Estimated by a model fitted to DFT

Q: What does ML-estimated r2SCAN+rVV10 give for orthorhombic La2TiO5 (100) grown on tetragonal LaCuOSe (102)?
A: The W_sep is 1.46 J/m².

Q: What does ML-estimated r2SCAN+rVV10 give for I41/amd Sn(100) on Immm CsS(011) (remark: this method failed a lab check: work of separation)?
A: The W_sep is 0.28 J/m².

Q: What does ML-estimated r2SCAN+rVV10 give for tetragonal CdZnTe2 (112) [zincblende (110)] grown on orthorhombic BaAu2P4 (001)?
A: The W_sep is 0.66 J/m².

Task: estimate the ML-estimated r2SCAN+rVV10 result for tetragonal PbTiO3 (100) grown on orthorhombic CaB2O4 (001).
Answer: W_sep 1.22 J/m²